# Predictions of a model fitted to DFT for materials that may not exist (not simulated directly)

Formula; Space group; Theory; Plasma frequency [eV]
Ti2Ni4GaAl; P-3m1, #164; ML-r2SCAN; 4.02
HfSc2TiIr4; P3; ML-r2SCAN; 3.51
Y2AuGa7; P4mm, #99; ML-r2SCAN; 3.59
Cr2Pd9Pt; Pbca, #61; ML-r2SCAN; 3.52
SrAgGa2Al2; P-3m1, #164; ML-r2SCAN; 5.41
Nb2C (diniobium carbide); Pnma, #62; ML-r2SCAN; 2.24
In12Si6Bi; R-3m; ML-r2SCAN; 3.69
Ti2FeGa8; P4/mmm; ML-r2SCAN; 3.63
LaRhCuIn; F-43m; ML-r2SCAN; 4.85
HfPdRh4Zn2; P4/mmm, #123; ML-r2SCAN; 3.49
LaNiAl3; Pnma, #62; ML-r2SCAN; 3.13
Ca8Zn12Cu3Ge16Rh; P4mm, #99; ML-r2SCAN; 4.41